Values estimated by a neural network for materials that may not exist (not simulated directly):

1. lanthanum titanium selenide (La2TiSe) [Cmcm], point defect V_Ti^0, Ti-rich: ML-r²SCAN+rVV10 formation energy 0.98 eV
2. titanium tantalum nitride (Ti4TaN5) [I4/m], point defect V_N^0, N-rich: ML-r2SCAN formation energy 2.62 eV
3. MgAlB3O7 [Cmme], neutral O vacancy, O-rich: ML-r²SCANh formation energy 6.84 eV
4. Ti4VAl2CN2 [R3m], point defect Vac_N^0, N-rich: ML-r2SCAN formation energy 4.13 eV